Machine-learning estimates for materials that may not exist (not simulated directly):

[ML-r²SCAN+rVV10] melt-quenched amorphous Ca-Bi-O (cation ratio Ca:Bi = 58:42) (remark: a learned potential made the glass): elastic modulus (E) = 50.8 GPa
[ML-r²SCAN+rVV10] melt-quenched amorphous Si-doped B2O3 (7 cation % Si) (remark: a learned potential made the glass): elastic modulus (E) = 32.9 GPa
[ML-r²SCAN+rVV10] amorphous Si54B29Y17 oxide (remark: a learned potential made the glass): elastic modulus (E) = 60 GPa
[ML-r²SCAN+rVV10] melt-quenched amorphous germanium-tellurium-sulfur (12 at.% Ge, 44 at.% Te and 44 at.% S) (remark: a learned potential made the glass): elastic modulus (E) = 17.1 GPa
[ML-r²SCAN+rVV10] melt-quenched amorphous Mg-Hf-Al-O (cation ratio Mg:Hf:Al = 43:36:21) (remark: a learned potential made the glass): elastic modulus (E) = 141 GPa
[ML-r²SCAN+rVV10] melt-quenched amorphous In-Sn-Ge-O (cation ratio In:Sn:Ge = 37:34:29) (remark: a learned potential made the glass): elastic modulus (E) = 104 GPa
[ML-r2SCAN] a-Fe3Y (remark: a learned potential made the glass; the modulus is about 15% above a fully relaxed glass's): elastic modulus (E) = 81 GPa
[ML-r²SCAN+rVV10] amorphous Ni70Fe18Na12 oxide (remark: a learned potential made the glass): elastic modulus (E) = 95 GPa
[ML-r²SCAN+rVV10] amorphous B87Ti13 oxide (remark: a learned potential made the glass): elastic modulus (E) = 37.7 GPa
[ML-r²SCAN+rVV10] melt-quenched amorphous germanium-selenium-sulfur (57 at.% Ge, 22 at.% Se and 21 at.% S) (remark: a learned potential made the glass): elastic modulus (E) = 41.2 GPa
[ML-r²SCAN+rVV10] melt-quenched amorphous germanium-silicon-tellurium-sulfur (29 at.% Ge, 29 at.% Si, 11 at.% Te and 31 at.% S) (remark: a learned potential made the glass): elastic modulus (E) = 40.4 GPa
[ML-r²SCAN+rVV10] melt-quenched amorphous IGTO (In:Sn:Ga = 61:31:8) (remark: a learned potential made the glass): elastic modulus (E) = 115 GPa
[ML-r²SCAN+rVV10] amorphous Al68Ti25Si7 oxide (remark: a learned potential made the glass): elastic modulus (E) = 144 GPa
[ML-r²SCAN+rVV10] melt-quenched amorphous Si22.5Zr16.3O28.8N32.5 (remark: a learned potential made the glass): elastic modulus (E) = 146 GPa
[ML-r²SCAN+rVV10] melt-quenched amorphous arsenic-antimony-selenium-sulfur (14 at.% As, 35 at.% Sb, 39 at.% Se and 12 at.% S) (remark: a learned potential made the glass): elastic modulus (E) = 19.6 GPa
[ML-r²SCAN+rVV10] melt-quenched amorphous B32.8Al9.8O44.2N13.2 (remark: a learned potential made the glass): elastic modulus (E) = 70 GPa
[ML-r²SCAN+rVV10] melt-quenched amorphous P-Y-Hf-Si-O (cation ratio P:Y:Hf:Si = 51:28:16:5) (remark: a learned potential made the glass): elastic modulus (E) = 73 GPa
[ML-r²SCAN+rVV10] amorphous Ge23Te71P6 (remark: a learned potential made the glass): elastic modulus (E) = 20.5 GPa
[ML-r²SCAN+rVV10] amorphous Si53Al37Sc10 oxynitride with 20% N (remark: a learned potential made the glass): elastic modulus (E) = 125 GPa
[ML-r²SCAN+rVV10] amorphous Si63C37 at 2.487 g/cm³ (remark: a learned potential made the glass): elastic modulus (E) = 179 GPa
[ML-r²SCAN+rVV10] melt-quenched amorphous Sn-B-Pb-O (cation ratio Sn:B:Pb = 62:25:13) (remark: a learned potential made the glass): elastic modulus (E) = 85 GPa
[ML-r²SCAN+rVV10] amorphous Ta66Bi34 oxide (remark: a learned potential made the glass): elastic modulus (E) = 74 GPa
[ML-r2SCAN] amorphous molybdenum-aluminum-boron (59 at.% Mo, 3 at.% Al and 38 at.% B) (remark: a learned potential made the glass; the modulus is about 15% above a fully relaxed glass's): elastic modulus (E) = 260 GPa
[ML-r²SCAN+rVV10] amorphous Sn53In26Al13Zn8 oxide (remark: a learned potential made the glass): elastic modulus (E) = 124 GPa
[ML-r²SCAN+rVV10] melt-quenched amorphous In-Ti-Sn-O (cation ratio In:Ti:Sn = 72:15:13) (remark: a learned potential made the glass): elastic modulus (E) = 112 GPa
[ML-r²SCAN+rVV10] melt-quenched amorphous germanium-tellurium-sulfur (43 at.% Ge, 27 at.% Te and 30 at.% S) (remark: a learned potential made the glass): elastic modulus (E) = 26.1 GPa
[ML-r²SCAN+rVV10] melt-quenched amorphous (Si0.53Zr0.47)O2 (remark: a learned potential made the glass): elastic modulus (E) = 85 GPa
[ML-r²SCAN+rVV10] amorphous Zr66Nb20Y14 oxide (remark: a learned potential made the glass): elastic modulus (E) = 126 GPa
[ML-r²SCAN+rVV10] melt-quenched amorphous Al33.3Hf9.9O30.7N26.1 (remark: a learned potential made the glass): elastic modulus (E) = 181 GPa
[ML-r²SCAN+rVV10] melt-quenched amorphous Al/B/La-doped SiO2 (12 cation % Al, 7 cation % B and 5 cation % La) (remark: a learned potential made the glass): elastic modulus (E) = 64 GPa
[ML-r²SCAN+rVV10] melt-quenched amorphous lanthanum-tellurium-sulfur (31 at.% La, 20 at.% Te and 49 at.% S) (remark: a learned potential made the glass): elastic modulus (E) = 40.7 GPa
[ML-r²SCAN+rVV10] amorphous Al67Zr13Ta12Si8 oxide (remark: a learned potential made the glass): elastic modulus (E) = 138 GPa